Compound  Space group  Theory  Result
MnGe3MoP14  P4bm  ML-r2SCAN  interband ε2 (0.75 eV) 12.9
Cd2Mg2Er6Sr3Se16  Pnma  ML-r2SCAN+rVV10  elastic constant (C11) 98 GPa